Neural-network predictions for materials that may not exist (not simulated directly):

| compound | space group | theory | result |
|---|---|---|---|
| Na3NbS2O2 | Fmm2 | ML-r2SCANh | electronic dielectric constant 3.5 |
| Be2Zn2TeSeS2 | C2 | ML-r²SCAN | electronic part of the relative permittivity at the r²SCAN level 6.0 |
| Cs5HfScO6 (cesium hafnium scandium oxide) | P-1 | ML-HSE | electronic dielectric constant 3.0 |
| YSc(BO3)2 | R3m | ML-HSE | electronic dielectric constant 3.1 |
| La4O3Br4 | Pmm2 | ML-r²SCAN | electronic dielectric constant 5.9 |
| BaLuCu3S4 (barium lutetium copper sulfide) | P-3m1 | ML-r²SCAN | electronic part of the relative permittivity at the r²SCAN level 7.3 |
| KNaCe2Se4 | Pmc21 | ML-r²SCAN | electronic part of the relative permittivity at the r²SCAN level 5.3 |
| Rb6FeMo2O24 | P21/c | ML-r²SCAN | electronic part of the relative permittivity at the r²SCAN level 2.9 |
| Pb3Ti2O7 (lead titanium oxide) | Imm2 | ML-r²SCAN | electronic part of the relative permittivity at the r²SCAN level 6.4 |
| Na2Ba5Sr3I18 (sodium barium strontium iodide) | R-3 | ML-r²SCAN | electronic part of the relative permittivity at the r²SCAN level 3.4 |
| CuFe2F8·2H2O | C2/c | ML-r2SCAN+U and HSE06 | electronic dielectric constant 2.4 |
| BaSr3Bi4O12 | P1 | ML-r2SCAN+U and HSE06 | electronic dielectric constant 6.0 |